Estimates from a network trained on simulations (not simulated directly):

## cubic ZnSe (110)/hexagonal AgCoO2 (10-10) heterointerface
ML-r2SCAN+rVV10 with HSE06 band edges results
valence offset (film less substrate): 0.54 eV

## cubic SrO (100)/orthorhombic SrCaSi (001) heterointerface
ML-r2SCAN+rVV10 with HSE06 band edges results
valence offset (film less substrate): -3.58 eV

## B1 KI (110)/cubic Si (100) heterointerface, fit 3
ML-r2SCAN+rVV10 with HSE06 band edges results
valence offset (film less substrate): -2.45 eV

## tetragonal Cu2ZnGeSe4 (001)/TiO2 (101) [I41/amd] heterointerface
ML-r2SCAN+rVV10 with HSE06 band edges results
valence offset (film less substrate): 3.10 eV

## tetragonal ZnGeP2 (110)/cubic HfO2 (110) heterointerface, fit 3
ML-r2SCAN+rVV10 with HSE06 band edges results
valence offset (film less substrate): 3.11 eV

## cubic NaCl (100)/cubic Cs2PtCl6 (110) heterointerface, fit 2
ML-r2SCAN+rVV10 with HSE06 band edges results
valence offset (film less substrate): 0.19 eV

## I-42d MgGeP2(110) on Pnma YAlO3(110)
ML-r2SCAN+rVV10 with HSE06 band edges results
valence offset (film less substrate): 3.48 eV

## ferroelectric orthorhombic HfO2 (210)/trigonal ZrSe2 (0001) heterointerface
ML-r2SCAN+rVV10 with HSE06 band edges results
valence offset (film less substrate): -1.37 eV

## cubic KBr (100)/cubic SrZrO3 (100) heterointerface, fit 3
ML-r2SCAN+rVV10 with HSE06 band edges results
valence offset (film less substrate): -0.27 eV

## β-BeO2H2 (011)/cubic InP (100) heterointerface, fit 2
ML-r2SCAN+rVV10 with HSE06 band edges results
valence offset (film less substrate): -3.96 eV

## tetragonal Rb2HgO2 (101)/hexagonal WSe2 (0001) heterointerface
ML-r2SCAN+rVV10 with HSE06 band edges results
valence offset (film less substrate): 0.33 eV

## corundum-type Mg4Nb2O9 (0001)/tetragonal CuGaSe2 (110) heterointerface
ML-r2SCAN+rVV10 with HSE06 band edges results
valence offset (film less substrate): -2.30 eV

## cubic CaF2 (111)/rhombohedral CuRhO2 (10-14) heterointerface
ML-r2SCAN+rVV10 with HSE06 band edges results
valence offset (film less substrate): -3.98 eV

## I-42d AgAlS2(101) on P21/m ZrSe3(001)
ML-r2SCAN+rVV10 with HSE06 band edges results
valence offset (film less substrate): -0.28 eV

## F-43m Li2AgSb(110) on P-4m2 InGaP2(100) [zincblende (110)]
ML-r2SCAN+rVV10 with HSE06 band edges results
valence offset (film less substrate): 1.32 eV

## orthorhombic Bi2O2S (021)/orthorhombic Sr2Ta2O7 (010) heterointerface
ML-r2SCAN+rVV10 with HSE06 band edges results
valence offset (film less substrate): 2.19 eV